Calculated results with some random noise added

## monoclinic HfO2 (P21/c), Ca on Hf's site next to Ta on Hf's site
approximate HSE06 hybrid DFT results
pairing energy (Ca$_\text{Hf}$′′ + Ta$_\text{Hf}^{×}$ ⇌ (Ca$_\text{Hf}$–Ta$_\text{Hf}$)′′, isolated defects minus complex): -0.43 eV

## 4H-silicon carbide, P$_\text{Si}$–N$_\text{i}$ center
approximate HSE06 hybrid DFT results
remark: N_i can rearrange into a lower defect
pairing energy (P$_\text{Si}^{•}$ + N$_\text{i}^{×}$ ⇌ (P$_\text{Si}$–N$_\text{i}$)$^{•}$, isolated defects minus complex): 0.38 eV

## α-gallium nitride, H$_\text{i}$–N$_\text{i}$ center
approximate HSE06 hybrid DFT results
pairing energy (H$_\text{i}^{•}$ + N$_\text{i}^{•}$ ⇌ (H$_\text{i}$–N$_\text{i}$)$^{••}$, isolated defects minus complex): -0.08 eV